Predictions of a model fitted to DFT for known or invented materials.

ML-r²SCAN+rVV10 predicts that nickel(100)/ML α-In2Se3 (octahedral indium down) has an unrelaxed work of adhesion of 4.27 J m-2. ML-DD-RSH-CAM gives Mg on La's site in La2MgTeO6 in P2 (remark: further charges may be stable) a trap level Et − Ev (+/0) of 0.77 eV. ML-DFT (r2SCAN) predicts that Sc4ZrBa3 in P4/mmm has a formation enthalpy of 0.15 eV per atom. ML-DFT (r2SCAN) predicts that a neutral bismuth monovacancy (VBi) in BiGa2Lu(BO3)4 in C2 (Bi-rich limit) has an energy of formation of 7.79 eV. ML-DFT (r2SCAN) predicts that Cs3Ba4Ti8IrO23 in Pmma has a formation enthalpy of -3.06 eV per atom. ML-r²SCAN+rVV10 predicts that P63/mmc ScTe(10-10) on P63/mmc Ru(10-11) (remark: this method failed a lab check) has a W_sep of 2.32 J m-2. ML-r²SCAN+rVV10 predicts that the Rb2MgSnO4(110) surface in I-42m has an ionisation energy of 3.93 eV. ML-r²SCAN+rVV10 gives the TlCa2YSe4(101) surface in P4/mmm a specific surface energy of 0.59 J m-2. ML-r²SCAN+rVV10 predicts that copper(001) on top of tantalum hemicarbide (01−11) (anti-CdI2 type) (remark: this method failed a lab check) has a W_sep of 3.48 J m-2. ML-DFT (r2SCAN) predicts that Hf3ScSi8Ni4 in P-1 has a plasma frequency of 2.97 eV. ML-DFT (r2SCAN) gives BeGa4S8 in C2/m a formation enthalpy of -0.71 eV per atom. ML-hybrid DFT (HSE06) predicts that Mg2Pt3O8 in P63mc has an estimated Eg of 2.93 eV. ML-hybrid DFT (HSE06) gives Ta3WSe2S6 in Im-3m an estimated Eg of 0.00 eV. ML-r²SCAN+rVV10 predicts that the SrAu2Bi2(100) surface in P21/m has an E_vac − EF of 3.98 eV. ML-r²SCAN+rVV10 predicts that a neutral B vacancy in Ag2BAlTe4 in I-4 (B-rich) has an energy of formation of 0.84 eV. ML-DFT (r2SCAN) predicts that the a-Al2O3/crystalline Pt3Mo interface (remark: a learned potential made the glass; this method failed a lab check) has an effective workfunction Φ_eff of 5.20 eV. ML-hybrid DFT (HSE06) predicts that the Ge4Te3O(010) surface in P2/c (from the bulk band edges) has an ionisation energy of 4.47 eV. ML-DFT (r2SCAN) predicts that SmHO in Pnma (temperature: 300) has a Tr(κL)/3 of the isotopically pure material at 300 K (BTE, r2SCAN functional) of 12.2 W/(m K). ML-r²SCAN+U predicts that ZnMn2O5 in Pbam (remark: without LO-TO splitting) has a highest optical phonon frequency at Γ of 754 cm⁻¹. ML-DFT (r2SCAN) gives the Pt5ZnP(101) surface in P4/mmm an E_vac − EF of 4.92 eV. ML-RPBE predicts that the Sc3Se2S2(211) surface in I213 has a RPBE adsorption energy of N of -0.30 eV. ML-r²SCAN with hybrid band edges gives amorphous Ta0.7Si0.3O1.43N0.61 on InP (remark: a learned potential made the glass; this method failed a lab check) a conduction-band offset ΔEc (Ta0.7Si0.3O1.43N0.61 relative to InP) of 1.65 eV. ML-r²SCAN+rVV10 gives the Cr2S(100) surface in Pnma an E_vac − EF of 4.29 eV. ML-DFT (r2SCAN) gives GdCeTiO5 in P21/m a formation enthalpy of -3.64 eV per atom. ML-r²SCAN+U and HSE06 gives Ba2W3O10 in C2/m a high-frequency dielectric constant of 5.62. ML-DFT (r2SCAN) predicts that Sc3VAl4 in Pm-3m has an incompressibility of 88 GPa. ML-r²SCAN with HSE06 band edges gives Al on Si's site in Cu2CdSiTe2S2 in Fmm2 (in the growth that favours it most) (remark: further charges may be stable) a defect formation enthalpy with the Fermi energy at midgap of 0.38 eV. ML-DFT (r2SCAN) predicts that Y17Hf2Sc2Fe3Ru6 in Pmm2 has an incompressibility of 65 GPa. ML-DFT (r2SCAN) predicts that the BaAuSn4(010) surface in Cmcm has a specific surface energy of 0.42 J m-2. ML-RPBE predicts that the (010) surface of WZn2In3Si3 in Pmmn has a RPBE adsorption energy of O of 0.26 eV. ML-r²SCAN, quasi-harmonic to first order predicts that Ta2MnAl3 in Cmcm has an αV/3 at 300 K (r2SCAN) of 8.3 ppm/K. ML-hybrid DFT (HSE06) predicts that the CsGaSb2(111) surface in C2/c (from the bulk band edges) has an ionisation energy of 3.60 eV.